A fitted model's guesses for possibly hypothetical materials.

Calculations on Ti3Ga/a-SiO2 with ML-r2SCAN meta-GGA (remark: a learned potential made the glass; this method failed a lab check) yield an effective work function of 3.96 eV. With ML-r2SCAN+U+rVV10, we obtain for Cd1 Cl6 Na2 Tl1 (R3, No. 146) a hole mass of 5.3 m_e.